Learned estimates of DFT results for possibly hypothetical materials

ML-r2SCAN+rVV10 with HSE06 band edges gives the Fe(110)–PbF2(111) (fluorite structure) interface an n-type barrier height of 2.25 eV.
ML-r2SCAN+rVV10 predicts that a film of cubic PtAl(100) on cubic GaAs(100) (remark: this method failed a lab check) has an interfacial work of separation of 1.76 J/m2.
ML-r2SCAN predicts that B2 Sc1 (30-31) [P6/mmm] has a work function Φ of 3.57 eV.
ML-r2SCAN predicts that Lu1 O3 Rh1 [Pmmn] has an effective hole mass of 2.30 m_e.
ML-HSE06+SOC predicts that Hg0.0625Zn0.9375Se/InAs0.875Sb0.125 on InAs(001) (remark: this method failed a lab check) has a band offset VBM(Hg0.0625Zn0.9375Se) − VBM(InAs0.875Sb0.125) of -0.63 eV.
ML-r2SCAN gives Dy3Te4Cl [C2/m] (temperature: 300) an isotropic average of the lattice thermal conductivity tensor at room temperature without isotopic disorder (phonon Boltzmann equation, r2SCAN meta-GGA) of 1.41 W/(m·K).
ML-r2SCAN gives amorphous Se80Ga10In10 oxide (remark: a learned potential made the glass) a DC dielectric constant of 9.4.
ML-r2SCAN predicts that the (110) surface of La2Ga6FeGe2Rh [Cmm2] has a work function Φ of 3.82 eV.
ML-r2SCAN+rVV10 predicts that the Sb(0001)–SrF2(110) (fluorite structure) interface (remark: this method failed a lab check) has an interfacial work of separation of 0.23 J/m2.
ML-r2SCAN gives glassy Fe64Hf6Sn22Y8 (remark: a learned potential made the glass) a mass per unit volume of 7.97 g cm⁻³.
ML-r2SCAN gives amorphous Te86Si14 oxide (remark: a learned potential made the glass) a DC dielectric constant of 19.5.
ML-r2SCAN gives the (100) surface of KSnO(VO4) [Pna21] a surface energy σ of 0.70 J/m2.